Every entry in this file is a machine-learned estimate of what the listed functional would return, not a calculated or measured result. Some random noise has been added.

Surrogate HSE06 hybrid DFT predicts the binding energy (positive if they attract) (between neutral defects) for interstitial iron next to beryllium-site gold in bromellite (beryllium oxide) to be 6.7 eV.
Surrogate r2SCAN+rVV10 | YOF(0001) covered first with 1.1e15 atoms/cm² of Si and then with Cr(110) (remark: this method failed a lab check: a work of adhesion's change between two substrates) | work of adhesion (energy per area to part the interface into relaxed surfaces, leaving the impurity where the energy is lower) | 0.4 J/m²
For the Sn(100)/Li2O(111) junction incorporating 12.8 O atoms per square nanometre (remark: this method failed a lab check: a work of adhesion's change between two substrates), we find the surrogate r2SCAN+rVV10 relaxed work of adhesion to be about 0.3 J/m².
The surrogate r2SCAN meta-GGA prediction for the segregation energy (energy change on moving the dopant from inside the semiconductor to its most stable interface site) of Sn on the Si sublattice located at the Si(110)/TiIr boundary (remark: an idealized interface) is -0.4 eV.
The predicted association energy (energy cost of separating the pair) for neutral pair from neutral constituents for a nearest-neighbor Ru_Si–Be_Si pair in zincblende Si0.5Ge0.5 (ordered alloy phase), using surrogate HSE06 hybrid DFT, is 0.4 eV.
The surrogate r2SCAN+rVV10 number for the relaxed work of separation (cost per unit area of detaching the film, with the impurity on the more favourable face) of Si-ended CoSi(111) coated with W(110), with 10.1 B atoms per square nanometre at the boundary (remark: this method has passed no lab check, and failed one on pairs that react) is about 4.7 J/m².
For an As_Si-Be_Si pair in elemental silicon, the association energy (positive if bound) for neutral pair from neutral constituents expected from surrogate HSE06 hybrid DFT is about 2.4 eV.
According to surrogate r2SCAN+rVV10, the film-substrate work of separation (including relaxation, with the impurity remaining on the surface where it is more stable) for an interface holding B at an areal density of 9.4 nm^-2 between Sn(100) and Pd2Si(10-11) (remark: this method has passed no lab check, and failed one on pairs that react) equals 1.4 J/m².
The surrogate HSE06 hybrid DFT value of the attachment energy (one extra neutral interstitial joining a neutral cluster, positive if bound) for elemental silicon-I containing Ru at an interstitial site attached to a vacancy with two Ga on neighbouring lattice sites is 2.64 eV.
The surrogate HSE06 hybrid DFT binding energy of the complex (> 0 is attractive) for neutral pair from neutral constituents for Be_Sn–V_Sn in rutile SnO2 is 2.1 eV.
